Surrogate-model predictions for materials that may not exist (not calculations):

Si7Se4S10 (space group Ibam) by ML-HSE06 → predicted band gap 3.14 eV
amorphous Cu77Ga13Ni10 by ML-r2SCAN (remark: a learned potential made the glass) → density 8.67 g/cm³
Lu1 Sb1 Sc1 Te1 (space group Pmma, orthorhombic), neutral vacancy on the tellurium sublattice, Te-rich growth conditions by ML-r2SCAN+rVV10 → defect formation energy 4.20 eV
VInNi5TeS4 (space group P4/nmm) by ML-r2SCAN, quasi-harmonic to first order → mean linear thermal expansion at 300 K by r2SCAN 15.4 10⁻⁶/K
film of fluorite-type PtIn₂(111) on trigonal HfSe₂(0001) by ML-r2SCAN+rVV10 with HSE06 band edges (remark: this method failed a lab check) → electron barrier 0.20 eV
fcc Al(110)/cubic BaSnO₃(100) interface by ML-r2SCAN+rVV10 (remark: this method failed a lab check) → work of separation 2.30 J/m²
Ca1 Co4 Ga2 Y2 (space group C2/m, monoclinic) by ML-r2SCAN → energy of formation -0.26 eV per atom
PdTe₂/AlGaN₂(0001̄) Schottky contact by ML-r2SCAN with HSE06 band edges (remark: this method failed a lab check) → electron barrier 2.79 eV
orthorhombic BaH₂(001) on a rhombohedral CuGaO₂(011̄2) substrate by ML-r2SCAN+rVV10 with HSE06 band edges → valence offset (film less substrate) -0.76 eV
Au1 C4 Pb2 (space group I4/mmm, tetragonal) by ML-r2SCAN → shear modulus 35.1 GPa
Al2 Ca1 Sb4 Sn1 (space group I4̄2m, tetragonal) by ML-r2SCAN+rVV10 → mean lattice thermal conductivity with one isotope of each element at 300 K by the Boltzmann equation in r2SCAN 1.95 W/(m K)
Ce1 O1 Se2 Sn1 (space group P4/nmm, tetragonal), (102) surface by ML-RPBE → adsorption energy of OOH by RPBE 3.35 eV
Ba2ZnTeO6 (space group Fm-3m), (111) surface by ML-r2SCAN → surface energy 1.09 J/m²
Ag3 As2 Ca2 Pd4 (space group C2/m, monoclinic) by ML-PBEsol → bulk modulus 100 GPa
Sb12SiO20 (space group Pa-3) by ML-r2SCAN and HSE06 → electronic permittivity 4.60
Ba2 La7 (space group P3̄m1, trigonal) by ML-r2SCAN → bulk modulus 17.1 GPa